These calculated values have been blurred a little, so none is exact

* monoclinic hafnium oxide, indium-silicon pair (In<sub>Hf</sub>–Si<sub>Hf</sub>): approximate HSE (remark: the host may rearrange around In_Hf–Si_Hf(+1); the host may rearrange around In_Hf–Si_Hf(+2)) (2+/+) charge transition level above the VBM 0.15 eV
* alpha-alumina (R-3c, no. 167), hydrogen-hydrogen pair (H<sub>i</sub>–H<sub>i</sub>): approximate HSE (2+/0) charge transition level above the VBM 4.01 eV
* 4H-silicon carbide, nitrogen-sulfur pair (N<sub>C</sub>–S<sub>C</sub>): approximate HSE (+/0) charge transition level above the VBM 2.7 eV
* diamond cubic Si (Fd-3m), S on Si's site: approximate HSE (+/0) charge transition level above the VBM 1.08 eV
* hexagonal La2O3 (P-3m1), interstitial H next to interstitial O: approximate HSE (remark: the host may rearrange around H_i–O_i(-3); H_i–O_i(-3) may not be converged) (−/3−) charge transition level above the VBM 3.78 eV